# Properties predicted by machine learning for known or invented materials (not simulated directly)

| crystal | space group | system | method | migration barrier [eV] |
|---|---|---|---|---|
| Ca5Al | C2/m | Al migration by the interstitial mechanism, path: the easiest | ML-r2SCAN on a learned potential's paths | 0.48 |
| Ag2SiTe3 | Cmc21 | Ag migration by the interstitial mechanism, charge: 1, path: the easiest | ML-r2SCAN on a learned potential's paths | 0.13 |
| tetragonal Tl$_{2}$BeGeSe$_{4}$ | No. 121 | thallium vacancy ($\mathrm{V_{Tl}}$) diffusion, ion charge: 1, path: the easiest | ML-r2SCAN on a learned potential's paths | 0.53 |
| hexagonal molybdenum carbide MoC | No. 187 | carbon vacancy ($\mathrm{V_{C}}$) diffusion, path: the easiest | ML-r2SCAN on a learned potential's paths | 3.31 |